Rough figures, taken from calculations and perturbed at random

[approximate HSE06] HfZrO4 in Pc, 1NN complex of the Y-on-Zr substitution with F substituting for O, an ordered alloy: binding energy (positive if they attract) (F_O(-1) + Y_Zr(-1) → F_O–Y_Zr(-2)) = 0.02 eV
[approximate HSE06] cubic Y2O3 in Ia-3, Al_Y-N_O complex: binding energy of the complex formed via Al_Y(0) + N_O(-1) → Al_Y–N_O(-1) = 0.59 eV
[approximate HSE06] β-Si3N4 in P63/m, oxygen substituting for nitrogen beside magnesium at a silicon site: complex binding energy, Mg_Si(-2) + O_N(+1) → Mg_Si–O_N(-1) = 2.75 eV
[approximate HSE06] rock-salt MgO, Ga substituting for Mg next to Ti in place of one Mg atom: binding energy (positive if they attract) (Fermi level at the conduction band's bottom) = 0.06 eV